{"compound": "Al0.92Mg0.08Ox glass", "method": "an ML model of a learned potential", "mass density [g/cm³]": 2.92}
{"compound": "Se0.56Te0.23Al0.16Ga0.05 glass", "method": "an ML model of a learned potential", "mass density [g/cm³]": 4.52}
{"compound": "S0.75Sb0.16Ge0.09 glass", "method": "an ML model of a learned potential", "mass density [g/cm³]": 3.00}
{"compound": "Se0.69Ge0.22As0.09 glass", "method": "an ML model of a learned potential", "mass density [g/cm³]": 3.95}
{"compound": "Si0.42Ta0.39Sr0.19O2 glass", "method": "an ML model of a learned potential", "mass density [g/cm³]": 4.84}
{"compound": "Te0.75Si0.18Ge0.07 glass", "method": "an ML model of a learned potential", "mass density [g/cm³]": 4.80}
{"compound": "As0.44Ga0.38Te0.18 glass", "method": "an ML model of a learned potential", "mass density [g/cm³]": 4.95}
{"compound": "S0.55As0.35Si0.1 glass", "method": "an ML model of a learned potential", "mass density [g/cm³]": 2.68}
{"compound": "Se0.54Sb0.27Te0.19 glass", "method": "an ML model of a learned potential", "mass density [g/cm³]": 5.30}
{"compound": "amorphous As84Sr16 oxynitride with 14% N", "method": "an ML model of a learned potential", "mass density [g/cm³]": 4.01}
{"compound": "silicon aluminum oxynitride glass (Si0.87Al0.13O1.008N0.618)", "method": "an ML model of a learned potential", "mass density [g/cm³]": 2.65}
{"compound": "amorphous Al58La31Si6Ti5 oxide", "method": "an ML model of a learned potential", "mass density [g/cm³]": 4.17}
{"compound": "Si0.61Ta0.24Sc0.15O2.04 glass", "method": "an ML model of a learned potential", "mass density [g/cm³]": 3.61}
{"compound": "amorphous Si21S47Te32", "method": "an ML model of a learned potential", "mass density [g/cm³]": 3.14}
{"compound": "Y0.48Si0.39Ti0.13O1.76 glass", "method": "an ML model of a learned potential", "mass density [g/cm³]": 3.98}
{"compound": "amorphous As19Si8Sb3Te70", "method": "an ML model of a learned potential", "mass density [g/cm³]": 5.32}
{"compound": "S0.62Se0.25Ge0.07Ga0.06 glass", "method": "an ML model of a learned potential", "mass density [g/cm³]": 2.79}
{"compound": "Te0.46Ge0.36Se0.08As0.06Si0.04 glass", "method": "an ML model of a learned potential", "mass density [g/cm³]": 5.06}
{"compound": "Si0.44Sc0.25Al0.23Mg0.08O1.68 glass", "method": "an ML model of a learned potential", "mass density [g/cm³]": 2.77}
{"compound": "Te0.46S0.37Ga0.1Se0.07 glass", "method": "an ML model of a learned potential", "mass density [g/cm³]": 4.54}
{"compound": "silicon lanthanum aluminum yttrium oxynitride glass (Si0.48La0.26Al0.2Y0.06O1.331N0.273)", "method": "an ML model of a learned potential", "mass density [g/cm³]": 3.96}
{"compound": "amorphous Sb96Ta4 oxide", "method": "an ML model of a learned potential", "mass density [g/cm³]": 4.50}
{"compound": "S0.65Ge0.24As0.11 glass", "method": "an ML model of a learned potential", "mass density [g/cm³]": 2.56}
{"compound": "amorphous Al51Si27Ti13Mg9 oxide", "method": "an ML model of a learned potential", "mass density [g/cm³]": 2.78}